# Learned estimates of DFT results for real and hypothetical materials (not first-principles results)

[ML-r2SCAN with HSE06's shift] amorphous hafnium silicon titanium lanthanum oxide (Hf0.41Si0.3Ti0.2La0.09O1.955) (remark: a learned potential made the glass; this method failed a lab check): refractive index at a wavelength of 633 nm = 1.95